{"compound": "Lu3AlO6", "space_group": "Cmc21", "method": "ML-r2SCAN0", "remark": "without LO-TO splitting", "highest zone-center phonon frequency [cm-1]": 799}
{"compound": "Bi3Sb2S6", "space_group": "P63/mcm", "method": "ML-r²SCAN", "remark": "without LO-TO splitting", "highest zone-center phonon frequency [cm-1]": 283}
{"compound": "triclinic Te4Pd3PtS4O12", "space_group": "P-1, No. 2", "method": "ML-r²SCAN", "remark": "without LO-TO splitting", "highest zone-center phonon frequency [cm-1]": 988}
{"compound": "triclinic CoFe3Mn2Y4P2O19", "space_group": "P-1, No. 2", "method": "ML-r2SCAN+U", "remark": "without LO-TO splitting", "highest zone-center phonon frequency [cm-1]": 955}